A fitted model's guesses for real and hypothetical materials (not first-principles results)

[ML-r2SCAN with HSE06 band edges] Ca2Mg2ZnCdO12 (R-3), magnesium on the calcium site (Mg_Ca), under the most favorable growth conditions for the defect (remark: further charges may be stable): energy of defect formation with the Fermi level at the gap centre = 0.46 eV
[ML-r2SCAN+rVV10] PdSiTe homobilayer (remark: this method failed a lab check): W_sep = 0.441 J/m²
[ML-HSE06+SOC] Si0.09375Ge0.90625/Al0.5625Ga0.4375As on Si0.75Ge0.25(001) (remark: this method failed a lab check): E_v(Si0.09375Ge0.90625) - E_v(Al0.5625Ga0.4375As) = 0.85 eV
[an ML model of the study of adsorption in HSE06 (starting from r2SCAN's structures)] V3CoBe3B2 (11-21) surface (P-62m): ΔE_H* (HSE06) = -1.26 eV
[ML-r2SCAN] Mo2Be3Si (110) surface (P4_332): workfunction = 4.79 eV
[ML-r2SCAN+rVV10 with HSE06 band edges] Pnma TiSi(210) on Fm-3m BaTe(100) (remark: this method failed a lab check): Schottky barrier height for electrons = 0.70 eV
[ML-HSE06+SOC] junction between Cd0.125Zn0.875Se and In0.6875Ga0.3125As0.25P0.75 on a (001) InP substrate (remark: this method failed a lab check): E_c(In0.6875Ga0.3125As0.25P0.75) - E_c(Zn0.875Cd0.125Se) = -0.26 eV
[ML-r2SCAN+rVV10] Ba6Se5 (C2/m): plasma frequency = 1.72 eV
[ML-HSE06+SOC] junction between InAs and Ga0.5625In0.4375As on a (001) In0.75Al0.25As substrate (remark: this method failed a lab check): E_c(In0.4375Ga0.5625As) - E_c(InAs) = 0.13 eV
[ML-r2SCAN+rVV10] C4H14Cl2N2S2Se (P-1): B_0 = 13.4 GPa
[ML-r2SCAN with hybrid band edges] a-Hf0.7Sc0.3O1.85 on a 4H-SiC substrate (remark: a learned potential made the glass; this method failed a lab check): E_c(Hf0.7Sc0.3O1.85) - E_c(4H-SiC) = 0.80 eV
[ML-r2SCAN] Y2TiGa6 (P6/mmm): modulus of rigidity (G) = 62 GPa
[ML-HSE06+SOC] junction between Al0.8125Ga0.1875As0.5Sb0.5 and In0.9375Ga0.0625As0.4375P0.5625 on a (110) InAs substrate (remark: this method failed a lab check): E_v(Al0.8125Ga0.1875As0.5Sb0.5) - E_v(In0.9375Ga0.0625As0.4375P0.5625) = 0.24 eV
[ML-r2SCAN+rVV10 with HSE06 band edges] cubic Li2Te(110)/half-Heusler VFeSb(110): E_v(Li2Te) - E_v(VFeSb) = -1.39 eV
[ML-r2SCAN+U] Co3MnO8 (P63mc): predicted E_g = 1.25 eV
[ML-r2SCAN+rVV10 with HSE06 band edges] wurtzite-type BeO(10−10) with a Sb(0001) overlayer: Schottky barrier height for electrons = 5.54 eV
[ML-HSE06] Ga2P2Se6 (P1): predicted E_g = 1.74 eV
[ML-r2SCAN] Pd2Au3Zn (P-1): B_0 = 156 GPa
[ML-r2SCAN+rVV10] hexagonal MoS2(0001)/cubic MgS(100) interface (remark: this method failed a lab check): ideal work of separation = 0.33 J/m²
[ML-r2SCAN+rVV10] amorphous Hf48Si32Nb20 oxynitride with 11% N (remark: a learned potential made the glass): gravimetric density = 6.22 g/cm³
[ML-r2SCAN+rVV10] YMg3ZnGa3S10 (C2/m), (001) surface: surface energy per unit area = 0.33 J/m²
[ML-r2SCAN with HSE06 band edges] Mg3WN4 (Pmn2_1), carbon substitutional on nitrogen (C_N), under the most favorable growth conditions for the defect (remark: further charges may be stable): energy of defect formation with the Fermi level at the gap centre = 1.86 eV
[ML-r2SCAN] Dy3ScMo6O24 (Pnma): B_0 = 42.1 GPa
[ML-r2SCAN+rVV10] Cu3Au(111)/1L-arsenene contact: unrelaxed W_sep = 1.07 J/m²